Formula & Space group & System & Functional & Remark & Result \\
\hline
monoclinic Ge7Si9 & Pm & vacancy on the Ge sublattice (V_Ge), at the allowed chemical potentials that minimize its formation energy & ML-r²SCAN with HSE06 band edges & further charges may be stable & defect formation energy at mid-gap 3.22 eV \\
hexagonal MoB2S4 & P-6 & vacancy on the S sublattice (V_S), at the allowed chemical potentials that minimize its formation energy & ML-r²SCAN+rVV10 with HSE06 band edges & further charges may be stable & defect formation energy at mid-gap 2.51 eV \\
hexagonal RbYTe2 & P63/mmc & vacancy on the Te sublattice (V_Te), at the allowed chemical potentials that minimize its formation energy & ML-r²SCAN with HSE06 band edges & further charges may be stable & defect formation energy at mid-gap 0.46 eV \\
orthorhombic BaCaO2 & Pnma & substitutional Si impurity at the O site (Si_O), at the allowed chemical potentials that minimize its formation energy & ML-r²SCAN with HSE06 band edges & further charges may be stable & defect formation energy at mid-gap 3.56 eV \\
BiTa7O19 & P-6c2 & F on O's site, in the growth that favours it most & ML-r²SCAN with HSE06 band edges & further charges may be stable & defect formation energy at mid-gap -0.57 eV \\
orthorhombic Mg4Se3S & Pmn21 & substitutional N impurity at the Se site (N_Se), at the allowed chemical potentials that minimize its formation energy & ML-r²SCAN+rVV10 with HSE06 band edges & further charges may be stable & defect formation energy at mid-gap 1.43 eV \\
aragonite-type praseodymium borate & - & substitutional Be impurity at the B site (Be_B), at the allowed chemical potentials that minimize its formation energy & ML-r²SCAN with HSE06 band edges & further charges may be stable & defect formation energy at mid-gap 0.03 eV \\
BaHf(AsO4)2 & C2/m & interstitial O, in the growth that favours it most & ML-r²SCAN with HSE06 band edges & further charges may be stable & defect formation energy at mid-gap 2.70 eV \\
orthorhombic ZrSn2Se4 & Pbam & vacancy on the Se sublattice (V_Se), at the allowed chemical potentials that minimize its formation energy & ML-r²SCAN+rVV10 with HSE06 band edges & further charges may be stable & defect formation energy at mid-gap 1.48 eV \\
tetragonal Ba3GeO5 & I4/mcm & substitutional K impurity at the Ba site (K_Ba), at the allowed chemical potentials that minimize its formation energy & ML-r²SCAN with HSE06 band edges & further charges may be stable & defect formation energy at mid-gap -0.94 eV \\
orthorhombic SrZn2As2 & Pnma & As-on-Zn antisite defect (As_Zn), at the allowed chemical potentials that minimize its formation energy & ML-r²SCAN with HSE06 band edges & further charges may be stable & defect formation energy at mid-gap 1.68 eV \\
monoclinic NaInGeSe4 & Pm & vacancy on the Se sublattice (V_Se), at the allowed chemical potentials that minimize its formation energy & ML-r²SCAN with HSE06 band edges & further charges may be stable & defect formation energy at mid-gap 1.11 eV \\
triclinic Ba3SrSb2O9 & P-1 & Sb-on-O antisite defect (Sb_O), at the allowed chemical potentials that minimize its formation energy & ML-r²SCAN with HSE06 band edges & further charges may be stable & defect formation energy at mid-gap 3.90 eV \\
orthorhombic KAuSe & Cmcm & substitutional F impurity at the Se site (F_Se), at the allowed chemical potentials that minimize its formation energy & ML-r²SCAN+rVV10 with HSE06 band edges & further charges may be stable & defect formation energy at mid-gap 2.27 eV \\
monoclinic CsPa3O2N4 & P21/m & vacancy on the Pa sublattice (V_Pa), at the allowed chemical potentials that minimize its formation energy & ML-r²SCAN with HSE06 band edges & further charges may be stable & defect formation energy at mid-gap 5.92 eV \\
Mg2ZnO3 & P-3m1 & interstitial Ni & an ML model of the study of a defect (r²SCAN, against HSE06's band edges) & further charges may be stable & defect formation enthalpy at mid-gap EF under the growth conditions most favourable to the defect 4.13 eV \\
SrCaCr2O8 & I-4m2 & Sr vacancy, in the growth that favours it most & ML-r²SCAN with HSE06 band edges & further charges may be stable & defect formation energy at mid-gap 3.85 eV \\
Si2ON2 & Cmc21 & N vacancy, in the growth that favours it most & ML-r²SCAN with HSE06 band edges & further charges may be stable & defect formation energy at mid-gap 3.50 eV \\
pyrochlore ytterbium stannate & - & Sn self-interstitial (Sn_i), at the allowed chemical potentials that minimize its formation energy & ML-r²SCAN with HSE06 band edges & further charges may be stable & defect formation energy at mid-gap 3.45 eV \\
rhombohedral AgRhO2 & R-3m & substitutional Sr impurity at the Ag site (Sr_Ag), at the allowed chemical potentials that minimize its formation energy & ML-r²SCAN with HSE06 band edges & further charges may be stable & defect formation energy at mid-gap 3.02 eV \\
ZnTe & F-43m & B on Te's site, in the growth that favours it most & ML-r²SCAN with HSE06 band edges & further charges may be stable & defect formation energy at mid-gap 2.26 eV \\
orthorhombic Cs2AgVS4 & Fddd & substitutional N impurity at the S site (N_S) & an ML model of the study of a defect (r²SCAN, against HSE06's band edges, with one trapped carrier's self-interaction removed) & further charges may be stable & defect formation enthalpy at mid-gap EF under the growth conditions most favourable to the defect 2.89 eV \\
monoclinic Rb2Ca6HfTe9O33 & P2/m & vacancy on the Rb sublattice (V_Rb) & an ML model of the study of a defect (r²SCAN, against HSE06's band edges, with one trapped carrier's self-interaction removed) & further charges may be stable & defect formation enthalpy at mid-gap EF under the growth conditions most favourable to the defect 0.83 eV \\
tetragonal SrMg3SiN4 & I41/a & substitutional La impurity at the Sr site (La_Sr), at the allowed chemical potentials that minimize its formation energy & ML-r²SCAN with HSE06 band edges & further charges may be stable & defect formation energy at mid-gap -0.38 eV \\
pyrochlore scandium pyrogermanate & - & Sc self-interstitial (Sc_i), at the allowed chemical potentials that minimize its formation energy & ML-r²SCAN with HSE06 band edges & further charges may be stable & defect formation energy at mid-gap 4.92 eV \\
orthorhombic dicalcium germanide & - & substitutional La impurity at the Ca site (La_Ca), at the allowed chemical potentials that minimize its formation energy & ML-r²SCAN with HSE06 band edges & further charges may be stable & defect formation energy at mid-gap 0.07 eV \\
hexagonal silicon carbide (SiC) & P63mc & substitutional P impurity at the Si site (P_Si) & an ML model of the study of a defect (r²SCAN, against HSE06's band edges) & further charges may be stable & defect formation enthalpy at mid-gap EF under the growth conditions most favourable to the defect 0.05 eV \\
orthorhombic MgCd3Te4 & Amm2 & substitutional Y impurity at the Mg site (Y_Mg) & an ML model of the study of a defect (r²SCAN+rVV10, against HSE06's band edges) & further charges may be stable & defect formation enthalpy at mid-gap EF under the growth conditions most favourable to the defect 0.84 eV \\
monoclinic CsSm(CO3)2 & C2/c & interstitial Li (Li_i), at the allowed chemical potentials that minimize its formation energy & ML-r²SCAN with HSE06 band edges & further charges may be stable & defect formation energy at mid-gap 0.78 eV \\
BaRaO2 & R-3m & interstitial H & an ML model of the study of a defect (r²SCAN, against HSE06's band edges) & further charges may be stable & defect formation enthalpy at mid-gap EF under the growth conditions most favourable to the defect 0.27 eV \\
tetragonal MnAlSi & I4mm & substitutional Ga impurity at the Si site (Ga_Si), at the allowed chemical potentials that minimize its formation energy & ML-r²SCAN with HSE06 band edges & further charges may be stable & defect formation energy at mid-gap 0.40 eV \\
trigonal Ca2La2Se5 & P-3m1 & La-on-Se antisite defect (La_Se), at the allowed chemical potentials that minimize its formation energy & ML-r²SCAN+rVV10 with HSE06 band edges & further charges may be stable & defect formation energy at mid-gap 1.71 eV \\